{"formula": "Pb–B–P–O glass (20.9 at.% Pb, 12.3 at.% B, 7.8 at.% P and 58.9 at.% O)", "xc": "ML-r²SCAN with HSE06's shift", "remark": "a learned potential made the glass; this method failed a lab check", "predicted Tauc gap [eV]": 3.89}
{"formula": "AgBTeS", "sg": "Cc", "xc": "ML-DFT (r2SCAN)", "heat of formation [eV per atom]": -0.07}
{"formula": "amorphous Y56As26Al18 oxynitride with 9% N", "xc": "an ML model of a learned potential", "mass per unit volume [g/cc]": 4.59}
{"formula": "GaSeS glass (atomic ratio Ga:Se:S = 16:15:69)", "xc": "ML-hybrid DFT (HSE06)", "remark": "a learned potential made the glass", "predicted energy gap excluding band tails [eV]": 2.20}
{"formula": "MgGa2O2", "sg": "P-3m1", "case": "O migration by the interstitial mechanism, path: the easiest", "xc": "ML-r²SCAN on a learned potential's paths", "Em [eV]": 0.89}
{"formula": "SrNbZnAu2", "sg": "P-6m2", "xc": "ML-DFT (r2SCAN)", "plasma frequency [eV]": 3.46}
{"formula": "aluminum (111)/nickel monosilicide (011) (MnP structure)", "xc": "ML-r²SCAN+rVV10", "remark": "this method failed a lab check", "separation work [J/m²]": 2.27}
{"formula": "Ba2SrFe6O12", "sg": "P-1", "xc": "ML-hybrid DFT (HSE06)", "predicted electronic band gap [eV]": 4.05}
{"formula": "YScTeO6(11-28) surface", "sg": "P-31c", "xc": "ML-DFT (r2SCAN)", "surface energy per unit area [J/m²]": 1.31}
{"formula": "HfScFe", "sg": "P-62m", "xc": "ML-DFT (r2SCAN)", "modulus of rigidity [GPa]": 32.3}
{"formula": "AlGaN2 (0001)–holmium interface", "xc": "ML-DFT (r2SCAN)", "interface energy [J/m²]": -2.08}
{"formula": "Zr–P–In–O glass (26.43 at.% Zr, 5.22 at.% P, 0.98 at.% In and 67.37 at.% O)", "xc": "ML-r²SCAN with HSE06's shift", "remark": "a learned potential made the glass; this method failed a lab check", "predicted Tauc gap [eV]": 5.16}
{"formula": "InSbSeS2(130) surface", "sg": "P2_1/m", "xc": "ML-r²SCAN+rVV10", "ionization energy [eV]": 5.79}
{"formula": "cubic gallium nitride (110) grown on tetragonal magnesium germanium phosphide (001)", "xc": "ML-r²SCAN+rVV10", "remark": "this method failed a lab check", "ideal work of separation (W_sep) [J/m²]": 1.83}
{"formula": "AgIn3As2Te2", "sg": "Amm2", "case": "Ag migration by the interstitial mechanism, charge: 1, path: the easiest", "xc": "ML-r²SCAN+rVV10 on a learned potential's paths", "Em [eV]": 0.22}
{"formula": "RbU2O6", "sg": "Imma", "case": "neutral point defect V_{O}, O-rich", "xc": "ML-DFT (r2SCAN)", "E_form [eV]": 3.70}
{"formula": "cubic potassium bromide (100) on a hexagonal beryllium oxide (11-20) substrate", "xc": "ML-r²SCAN+rVV10 with HSE06 band edges", "hole barrier from the film into the substrate [eV]": 1.46}
{"formula": "Fr3Hf33Al9In8Bi6", "sg": "I-42m", "xc": "ML-r²SCAN+rVV10", "predicted electronic band gap [eV]": 0.00}
{"formula": "Sn3O5Te", "sg": "P-1", "xc": "ML-r²SCAN+rVV10", "heat of formation [eV per atom]": -1.54}
{"formula": "La3AlTe6", "sg": "Cmc2_1", "xc": "ML-optB86b-vdW", "heat of formation [eV per atom]": -1.32}
{"formula": "NbTi4N4", "sg": "C2/m", "xc": "ML-DFT (r2SCAN)", "electron-phonon resistivity at 300 K [μΩ·cm]": 43.9}
{"formula": "fresnoite (Ba2TiSi2O8)", "case": "point defect H_{i}, at the allowed chemical potentials that minimize its formation energy", "xc": "ML-r²SCAN with HSE06 band edges", "remark": "further charges may be stable", "formation energy with the Fermi level at midgap [eV]": 0.51}
{"formula": "Ho14Pd3Ga3", "sg": "P4_2/nmc", "xc": "ML-r²SCAN, from the Fermi surface", "average plasma frequency [eV]": 1.33}
{"formula": "amorphous Si62Ge24Al14 oxide", "xc": "ML-r²SCAN+rVV10", "remark": "a learned potential made the glass", "density (d) [g/cc]": 2.63}